| Compound | Symmetry | Functional | Perceptual lightness L* |
|---|---|---|---|
| Nb₁₃Fe₃Mo₂Ru₆ | Pmmm | ML-DFT-r2SCAN | 82.6 |
| Ba₂Sr₂Sn | I4/mmm | ML-DFT-r2SCAN | 72.7 |
| Ba₃SiBiPAu₃ | Imm2 | ML-r²SCAN+rVV10 | 69.2 |
| NiFe3Si8 | P21/m | ML-DFT-r2SCAN | 71.9 |
| La2ZrZnGa3Ge3 | Ima2 | ML-DFT-r2SCAN | 79.2 |
| HfNi₂AgPdPt | Cmc2₁ | ML-DFT-r2SCAN | 79.0 |
| AlCo₅Mo₄Pd₄ | I4/mmm | ML-DFT-r2SCAN | 83.2 |
| Cu4Zn5 | I4/mmm | ML-DFT-r2SCAN | 82.9 |
| La₂Au₃RhGa₄ | P4̄m2 | ML-DFT-r2SCAN | 78.9 |
| Hf₂FeCu₄Re | Pbam | ML-DFT-r2SCAN | 79.1 |
| TiCuAl₂ | Cmcm | ML-DFT-r2SCAN | 76.5 |
| YSc₂Ir₂ | I4/mmm | ML-DFT-r2SCAN | 75.5 |
| Mg₂Ni₄GaSn | P4/mmm | ML-DFT-r2SCAN | 71.5 |
| Y₃Cu₂Sb₄ | C2/m | ML-DFT-r2SCAN | 73.8 |
| orthorhombic ScRuSi | - | ML-DFT-r2SCAN | 75.7 |
| LaAl₂Ga₅Au₇ | Cmmm | ML-DFT-r2SCAN | 85.6 |
| CuAu₁₄In | Amm2 | ML-DFT-r2SCAN | 85.7 |
| DyCu₄Al | P6̄m2 | ML-DFT-r2SCAN | 81.2 |
| URu₁₃Sb₉ | P6̄m2 | ML-DFT-r2SCAN | 76.8 |
| CaTa₂Cu₉Ag₃Pt₂ | Cmce | ML-DFT-r2SCAN | 80.4 |
| ScMg₂Pd | F4̄3m | ML-DFT-r2SCAN | 72.2 |
| DyNi₂Ge₂ | I4/mmm | ML-DFT-r2SCAN | 68.6 |
| Mn₃CoRh₈S₁₆ | P1̄ | ML-DFT-r2SCAN | 70.7 |
| NaEu₄B₃N₆ | Im3̄m | ML-DFT-r2SCAN | 44.8 |
| Ta₃VC₄ | R3̄m | ML-DFT-r2SCAN | 74.5 |
| Ca₂Zn₇Ga₂Ni₂Pd | Ibam | ML-DFT-r2SCAN | 82.5 |
| PdCu₂Ni₂ | Immm | ML-DFT-r2SCAN | 84.4 |
| Pb₅LaPt₆ | Cmmm | ML-DFT-r2SCAN | 80.7 |
| Zr₂Pd₃Al | P6₃/mmc | ML-DFT-r2SCAN | 81.0 |
| TbRe₂SiC | Cmcm | ML-DFT-r2SCAN | 76.6 |
| Pt2PSi2 | I4/mmm | ML-DFT-r2SCAN | 73.7 |
| CaTa₅Cd₂Cu₄Si | P6̄m2 | ML-DFT-r2SCAN | 79.1 |